Estimated by a model fitted to DFT

With ML-predicted HSE06, we obtain for Te occupying one S site with one Al atom in place of a host Mo atom as its nearest neighbour in 2H-MoS2 [P63/mmc] a stabilization energy of the pair in Al_Mo(-3) + Te_S(0) → Al_Mo–Te_S(-3) of 0.22 eV.
Calculations on the Y_Si-Zr_Si pair in beta-Si3N4 [P63/m] with ML-estimated HSE06 yield a binding energy (positive if they attract) (Y_Si(-1) + Zr_Si(0) → Y_Si–Zr_Si(-1)) of 0.04 eV.
With ML-HSE06, we obtain for F at a site normally held by O as a nearest neighbour of the Si-on-Hf substitution in hafnon, HfSiO4 a fixed-charge binding energy (q = +2) of 0.31 eV.
With surrogate HSE06, we obtain for a single In vacancy as a nearest neighbour of the Ge-on-In substitution in crystalline InGaZnO4, with Ga and Zn ordered in rows an equilibrium binding energy at mid-gap of 1.3 eV.